Machine-learning estimates, not calculations

bcc Li (100)/trigonal CaMg2Bi2 (0001) interface by ML-predicted r²SCAN+rVV10 (remark: this method failed a lab check: work of separation) → work of separation 1.05 J/m²
cubic InAs (110)/monoclinic MnPS3 (001) interface by ML-predicted r²SCAN+rVV10 → work of separation 0.23 J/m²
tetragonal TiAl (110)/tetragonal CrO2 (101) interface by ML-predicted r²SCAN+rVV10 → work of separation 3.92 J/m²
Im-3m W(100) on P63/mmc Nb2AlC(0001) by ML-predicted r²SCAN+rVV10 → work of separation 5.45 J/m²
cubic TmAu (110)/D022 NbGa3 (101) interface by ML-predicted r²SCAN+rVV10 → work of separation 2.6 J/m²
P-6m2 WN(10-12) on Fm-3m LiH(100) by ML-predicted r²SCAN+rVV10 (remark: this method failed a lab check: work of separation) → work of separation 2.25 J/m²
ilmenite-type CaSnO3 (10-14)/perovskite PrScO3 (100) interface by ML-predicted r²SCAN+rVV10 → work of separation 2.17 J/m²
Fm-3m Cu(100) on C2/m Nb2Se(001) by ML-predicted r²SCAN+rVV10 → work of separation 1.71 J/m²